Estimates for ideal, clean interfaces

| Crystal | Method | Remark | Work of separation W_sep [J/m^2] |
|---|---|---|---|
| Hf(10-11) on LaSeF(10-12) | ML-estimated r2SCAN+rVV10 | this method failed a lab check: work of separation | 1.95 |
| P6/mmm LaCu2(0001) on P-6m2 GaSe(0001) | ML-estimated r2SCAN+rVV10 | this method failed a lab check: work of separation | 0.83 |
| Pbcn V2C(010) on Pm-3m FeCo(110) | ML-estimated r2SCAN+rVV10 | - | 4.58 |
| NiSi(011) on CoPt(001) | ML-estimated r2SCAN+rVV10 | - | 3.69 |
| MgPd(111) on YI3(0001) | ML-estimated r2SCAN+rVV10 | this method failed a lab check: work of separation | 0.57 |
| Pm-3m LaZn(110) on P213 OsSi(110) | ML-estimated r2SCAN+rVV10 | this method failed a lab check: work of separation | 3.27 |
| Ag2BaGeS4(001) on PbF4(001) | ML-estimated r2SCAN+rVV10 | - | 0.62 |
| ZrAl3(001) on LuS(100) | ML-estimated r2SCAN+rVV10 | - | 1.59 |
| In(110) on WC(11-20) | ML-estimated r2SCAN+rVV10 | - | 2.44 |
| YIr2(110) on Sb2Te(0001) | ML-estimated r2SCAN+rVV10 | - | 2.01 |
| Yb(100) on RuP2(101) | ML-estimated r2SCAN+rVV10 | this method failed a lab check: work of separation | 2.77 |
| CuS2(110) on CuGaS2(101) | ML-estimated r2SCAN+rVV10 | this method failed a lab check: work of separation | 0.9 |
| GaP(110) on K3AuO(110) | ML-estimated r2SCAN+rVV10 | - | 0.5 |
| P-62m Pt2Ge(10-11) on P63mc ZnO(10-10) | ML-estimated r2SCAN+rVV10 | this method failed a lab check: work of separation | 1.71 |
| Pm-3m HoTl(100) on Fm-3m GeTe(100) | ML-estimated r2SCAN+rVV10 | this method failed a lab check: work of separation | 2.09 |
| I4/mmm In(001) on Fddd TiSi2(010) | ML-estimated r2SCAN+rVV10 | - | 1.63 |
| P-6m2 ZrTe(10-10) on Fm-3m BaO(100) | ML-estimated r2SCAN+rVV10 | this method failed a lab check: work of separation | 0.45 |
| Mo2B(211) on WC(10-11) | ML-estimated r2SCAN+rVV10 | - | 5.22 |
| Ir3Ge7(110) on Pt(110) | ML-estimated r2SCAN+rVV10 | - | 3.73 |
| Ni(111) on Y5Ge3(0001) | ML-estimated r2SCAN+rVV10 | - | 3.01 |
| TmMg(100) on Au(111) | ML-estimated r2SCAN+rVV10 | - | 3.48 |
| CuAu(001) on Cu3Al(021) | ML-estimated r2SCAN+rVV10 | - | 3.1 |
| I41md TaAs(103) on Cmcm YGe3(001) | ML-estimated r2SCAN+rVV10 | - | 1.68 |
| ZrTe(10-10) on HfRu(110) | ML-estimated r2SCAN+rVV10 | - | 1.85 |